Estimated by a model fitted to DFT

ScPtSb (110) (F-43m) deposited on Ca<sub>3</sub>SiO (001) (Pnma); ML-predicted r²SCAN+rVV10; work of separation: 1.65 J/m²
NiTe<sub>2</sub> (0001) (P-3m1) deposited on NbB (010) (Cmcm); ML-predicted r²SCAN+rVV10; work of separation: 2.8 J/m²
Mo<sub>2</sub>N (101) (I4<sub>1</sub>/amd) deposited on LaGa<sub>2</sub> (10-12) (P6/mmm); ML-predicted r²SCAN+rVV10; work of separation: 3.66 J/m²
Nb<sub>2</sub>Se<sub>3</sub> (10-1) (P2<sub>1</sub>/m) deposited on Ba<sub>2</sub>ZrS<sub>4</sub> (001) (I4/mmm); ML-predicted r²SCAN+rVV10 (remark: this method failed a lab check: work of separation); work of separation: 0.43 J/m²